Estimated by a model fitted to DFT

Crystal  Method  Remark  Interfacial work of separation [J/m²]
NiGe(001) (Pnma) on ScRh₃(110) (Pm3̄m)  ML-predicted r²SCAN+rVV10  -  4.1
HfSi₂(010) (Cmcm) on NbB(111) (Cmcm)  ML-predicted r²SCAN+rVV10  -  4.5
CaTi₂O₄(010) (Cmcm) on YbHg(110) (Pm3̄m)  ML-predicted r²SCAN+rVV10  -  1.9
Pd₂B(010) (Pnnm) on Cs₂HgO₂(001) (I4/mmm)  ML-predicted r²SCAN+rVV10  this method failed a lab check: work of separation  0.5
V₂GaC(0001) (P6₃/mmc) on BaMoO₃(110) (Pm3̄m)  ML-predicted r²SCAN+rVV10  -  2.9
Zr(0001) on Ti-ended CaTiO3(010) (orthorhombic perovskite structure)  ML-predicted r²SCAN+rVV10  this method failed a lab check: a work of adhesion's change between two substrates  2.9
KLaO₂(101̄4) (R3̄m) on Sb₂S₃(100) (Pnma)  ML-predicted r²SCAN+rVV10  -  0.4
CaSnO₃(0001) (R3̄) on InSe(0001) (P6₃/mmc)  ML-predicted r²SCAN+rVV10  -  0.4
TmAu(111) (Pm3̄m) on Ge₂Sb₂Te₅(0001) (P3̄m1)  ML-predicted r²SCAN+rVV10  this method failed a lab check: work of separation  2.1
P63/mmc Mg(0001) on P42/mnm GeO2(100)  ML-predicted r²SCAN+rVV10  this method failed a lab check: work of separation  1.9
MgWO₄(010) (P2/c) on Sr₄As₂O(001) (I4/mmm)  ML-predicted r²SCAN+rVV10  -  1
Nb₃Pt(111) (Pm3̄n) on C(0001) (P6₃/mmc)  ML-predicted r²SCAN+rVV10  -  1.1
YN(100) (Fm3̄m) on RbErO₂(0001) (R3̄m)  ML-predicted r²SCAN+rVV10  -  0.2
Pnma SrRuO3(010) on Fd-3m ZnAl2O4(110)  ML-predicted r²SCAN+rVV10  this method failed a lab check: work of separation  1.6
LaMg₂(100) (Fd3̄m) on TaIr₃(100) (Pm3̄m)  ML-predicted r²SCAN+rVV10  -  3.8
P21/m Pt6Si5(001) on Fm-3m LaTe(100)  ML-predicted r²SCAN+rVV10  -  1.9